Machine-learning estimates for possibly hypothetical materials (not calculations):

Q: What does ML-r²SCAN+rVV10 give for the WCl3 homobilayer (remark: this method failed a lab check)?
A: The work of separation is 0.224 J/m².

Task: estimate the ML-r²SCAN+rVV10 result for the Sb3Te4 homobilayer (remark: this method failed a lab check).
Answer: work of separation 0.353 J/m²

Task: estimate the ML-r²SCAN+rVV10 result for the WOSe homobilayer (remark: this method failed a lab check).
Answer: work of separation 0.348 J/m²

Q: What does ML-r²SCAN+rVV10 give for the La2NI2 homobilayer (remark: this method failed a lab check)?
A: The work of separation is 0.232 J/m².

Task: estimate the ML-r²SCAN+rVV10 result for the RhSI homobilayer (remark: this method failed a lab check).
Answer: work of separation 0.298 J/m²

Q: What does ML-r²SCAN+rVV10 give for the ThTe3 homobilayer (remark: this method failed a lab check)?
A: The work of separation is 0.294 J/m².

Q: What does ML-r²SCAN+rVV10 give for the TaSe2I2 homobilayer (remark: this method failed a lab check)?
A: The work of separation is 0.233 J/m².

Task: estimate the ML-r²SCAN+rVV10 result for bilayer CuC6N6K4O2 (remark: this method failed a lab check).
Answer: work of separation 0.253 J/m²

Q: What does ML-r²SCAN+rVV10 give for the ZrSeS homobilayer (remark: this method failed a lab check)?
A: The work of separation is 0.278 J/m².

Task: estimate the ML-r²SCAN+rVV10 result for bilayer TiAlSe4 (remark: this method failed a lab check).
Answer: work of separation 0.333 J/m²

Q: What does ML-r²SCAN+rVV10 give for the ZnSb2S4 homobilayer (remark: this method failed a lab check)?
A: The work of separation is 0.378 J/m².

Q: What does ML-r²SCAN+rVV10 give for the CuC3NH4I homobilayer (remark: this method failed a lab check)?
A: The work of separation is 0.224 J/m².

Task: estimate the ML-r²SCAN+rVV10 result for the B2S2O9 homobilayer (remark: this method failed a lab check).
Answer: work of separation 0.239 J/m²

Q: What does ML-r²SCAN+rVV10 give for bilayer PtAsSe (remark: this method failed a lab check)?
A: The work of separation is 0.465 J/m².

Q: What does ML-r²SCAN+rVV10 give for the TaMoS4 homobilayer (remark: this method failed a lab check)?
A: The work of separation is 0.376 J/m².

Task: estimate the ML-r²SCAN+rVV10 result for bilayer MnO3F (remark: this method failed a lab check).
Answer: work of separation 0.270 J/m²